Formula & Symmetry & Functional & Bulk modulus [GPa] \\
\hline
Rb$_2$MoO$_2$S$_2$ & C2/c, no. 15 & ML-r2SCAN+rVV10 & 21.2 \\
Mg$_{14}$GaSn & P4/mmm, no. 123 & ML-r2SCAN & 42.6 \\
YZr$_3$Sc$_2$Ta$_2$Zn & P4/mbm, no. 127 & ML-r2SCAN & 88 \\
ScRh$_2$Si$_3$ & I4/mmm, no. 139 & ML-r2SCAN & 161 \\
Cd$_2$BeTe$_3$ & P2$_1$, no. 4 & ML-r2SCAN & 45.0 \\
BaGeSiO$_4$ & P2$_1$/m, no. 11 & ML-r2SCAN+rVV10 & 46.6 \\
SrCa$_3$Au$_2$ & Pmc2$_1$, no. 26 & ML-r2SCAN & 34.5 \\
NaGa$_2$AgTe$_2$Se$_2$ & P2$_1$/c, no. 14 & ML-r2SCAN+rVV10 & 30.6 \\
Li2Fe2W3TeS16 & P2 & ML-r2SCAN & 22.8 \\
Sr3NdCu6RhSe9 & No. 9 & ML-r2SCAN & 55 \\
Co$_8$Si$_2$SnGe & Pmn2$_1$, no. 31 & ML-r2SCAN & 185 \\
BaGaSiH & P3m1 & ML-r2SCAN & 53 \\